RbSb3O5 in P2_1/c was studied in ML-r²SCAN, where its electron density of states mass equals 2.8 m_e.